Machine-learning estimates for materials that may not exist (not simulated directly).

[ML-r2SCAN+rVV10] Fm-3m Au(100) on I-42d CuGaSe2(101): interface dipole = 0.25 eV
[ML-r2SCAN+rVV10] TaRu(101)/Ag2ZnSnS4(001) junction, lattice match 2: shortest distance across = 2.38 Å
[ML-r²SCAN] Sc7Zr (Pmm2): bulk over shear modulus = 1.62
[ML-r2SCAN + SOC] Ca2LuO3Br (P4/nmm): valence spin splitting coefficient α = 0.0000 eV Å
[ML-r²SCAN] SrZnO2 (Cmcm), at 300 K: lattice thermal conductivity = 5.9 W/(m K)
[ML-r2SCAN+rVV10] MnPd5S (P4/mmm): interband ε2 (1.5 eV) = 32.6
[ML-r²SCAN] TaGa9BRh4 (Pmm2): mean interband ε2 from 800 to 2500 nm = 25.9
[ML-r2SCAN+U and HSE06] Na4GaCo3Ni8O16 (P1): largest thickness coupling k2 = 0.18 %